Estimates, from a fitted model

For each compound: ML-estimated energy gap [eV]; ML-estimated high-frequency dielectric constant
Y0.88Ca0.12MnO3 1.45 5.3
InSiAgSe3.8S0.2 2.18 6.6
MgRbAs 1.24 6.2
Be2Mn2K4O11 1.61 3.55
PrNaSiTe4 1.52 7.6
Ba6Zn1.5Hg4.5ZrS14 2.32 5.9
BiRbC4O8 3.42 3.07
Hg6SnP4Br6 1.97 6.9
Na0.3Li0.7MgSb 1.07 8.3
Nb2BaK2Se11 1.54 6.5
GaGeSe 1.44 9.4
EuCdGePt3S7 1.36 9.6
Sc1.8Y0.2O3 6.02 4.06
ScH3C2O5 5.01 2.71
Gd2Be2O5 6.15 3.99
Y1.98Er0.02Ge2O7 5.48 3.37
Pt3K2Se4 1.55 6.9
Cs2NaScZn2Cl10 5.09 2.84
LaSbS3 1.68 8.5
NdKGeTe4 1.11 7.7
Li4Si3Sn2O12 5.64 2.81
Sr2.88Ba0.12Se3ClO8 4.48 3.25
Hg3SbS4Cl 2.30 7.1
CuScEuO3 2.21 5.3
Li4SnGe3Te9 0.54 11.0
Pd0.9Tm0.1S2 0.81 12.2
Zn3B2As4 1.42 10.7
Zr0.4Mn0.6S2 1.51 8.5
K0.8Cs0.2F 10.15 1.95
LaMg2H6.79I0.21Pd 1.38 6.1
AgZn2Ga0.05Al0.95S4 (space group I-42m) 3.18 5.1
In3Se2Sb2Ag 0.34 10.2